Formula, Space group, Case, Theory, Remark, Result
MgTl₂Se₄ in bilayer form, -, -, ML-r²SCAN+rVV10, this method failed a lab check, ideal work of separation 0.275 J m-2
RaScAtS₆, "P312, trigonal", -, ML-DFT-r2SCAN, -, formation enthalpy -1.08 eV/atom
K₂Sc₄O₇, "P1, triclinic", -, ML-DFT-r2SCAN, -, hole effective mass 5.0 m_e
O-terminated diamond(110)–HfNi₂Si₂ interface, -, -, ML-r²SCAN with HSE06 band edges, this method failed a lab check, Schottky barrier height for electrons 3.11 eV
CuMn₂O₆, "Pnnm, orthorhombic", -, ML-r²SCAN+U, -, formation enthalpy -1.30 eV/atom
monolayer PtSe2 on Zn(0001), -, -, ML-r²SCAN+rVV10, -, unrelaxed work of separation W_sep 0.57 J m-2
crystalline Ti₃Ta/a-SiO₂ interface, -, -, ML-DFT-r2SCAN, a learned potential made the glass, unrelaxed work of separation 3.49 J m-2
MgAlAsSe, "R3m, rhombohedral", -, ML-r²SCAN+rVV10, without LO-TO splitting, highest optical phonon frequency at Γ 378 1/cm
amorphous hafnium zinc oxide (Hf₀.₆₁Zn₀.₃₉O₁.₆₁), -, -, ML-DFT-r2SCAN, a learned potential made the glass, static dielectric constant 17.8
Sc₅Te₃, "P6₃/mcm, hexagonal", (101̄1) facet, ML-RPBE, -, "CO adsorption energy using the revised PBE functional of Hammer, Hansen and Nørskov -2.32 eV"
Ac₂O₃(0001) [P3̄m1]/InSe(0001) [R3m] interface, -, -, ML-r²SCAN+rVV10 with HSE06 band edges, -, Ev(Ac₂O₃) - Ev(InSe) -0.27 eV
KLaSe2, R-3m, (0001) surface, ML-DFT-r2SCAN, -, OOH adsorption energy (r2SCAN) 3.60 eV
amorphous silicon boron calcium oxide (Si₀.₄₃B₀.₃₉Ca₀.₁₈O₁.₆₂₅), -, -, ML-r²SCAN+rVV10, a learned potential made the glass, mass density ρm 2.34 g/cm3
PdSb2 on diamond(110), -, -, ML-r²SCAN with HSE06 band edges, this method failed a lab check, Schottky barrier height for electrons 4.07 eV
Pt₂CuIn, "I4/mmm, tetragonal", -, ML-DFT-r2SCAN, -, unscreened plasma frequency ωp from the r²SCAN functional 7.18 eV
bilayer ZrTeSe, -, -, ML-r²SCAN+rVV10, this method failed a lab check, ideal work of separation 0.295 J m-2